Estimates, from a fitted model

Columns: ML-estimated band gap [electronvolts]; ML-estimated coefficient of linear thermal expansion [ppm/K]; ML-estimated bulk modulus [gigapascals]
LaSBO₂ is 3.98 11 61
Pr₃Ni₂Sb₃O₁₄ is 3.02 10 160
P4/nmm Rb₀.₉₆Tl₀.₀₄MnTe is 1.42 26 21
BaInGaO4 is 3.57 9 100
RbZrAgSe3 is 1.16 20 34
Pnma BiSCl₀.₉₈I₀.₀₂ is 1.89 21 30
Gd(AgS)₃ is 1.76 15 61
R3̄ Mg₀.₅Cu₀.₅TiO₃ is 2.36 9 160
half-Heusler ErPtSb is 0.14 10 120
K₀.₁₅Na₂.₈₅Sb is 1.13 29 21
Li₂In₂GeO₆ is 4.15 10 100
Sr₃AuS₂F₅ is 2.34 19 56
V₀.₀₁Al₁.₉₉O₃ is 5.35 6.5 240
P63 Ho3AgGeS7 is 2.53 11 73
SiGeTe3 is 0.81 14 28
Li₁.₂Na₀.₈O is 5.50 25 68
AlGaSb₂ is 1.20 5.6 57
Sb₂Hf₂O₇ is 3.46 8 100
RbTa4FeO12 is 2.71 5.2 160
CsTiCrO4 is 2.22 12 64
BiMnIrO₅ is 0.77 9 130
LiHCl₂ is 8.17 42 17
Ga₃Sn₈Se₈ is 0.88 16 32
K₂SnSe₃ is 2.23 27 16
I₀.₉₅Rb₀.₀₅ is 1.28 49 9
Y₀.₉Sc₀.₁N is 1.63 9 180
Ge0.52Pb0.48Se is 0.79 13 39
Pbam Cs₄FeI₆ is 2.75 33 11
PbS₀.₃Se₀.₇ is 0.25 20 52
Pm3̄m Ba₀.₇₄Pb₀.₂₆HfO₃ is 4.35 6.7 160
FeCu2Sn0.99Ge0.01Se4 is 1.13 8 59
C2/c LaTa₀.₅Nb₀.₅O₄ is 4.12 9 130